A fitted model's guesses (not simulated directly):

Within ML-DFT-r2SCAN, tetragonal Nb₂Rh₉Zn [P4/mmm, tetragonal] is found to have an estimated energy band gap of 0.00 eV. orthorhombic Tb₄Pt₃Sc [Pmm2, orthorhombic] was studied in ML-DFT-r2SCAN, where its bulk modulus equals 89 GPa.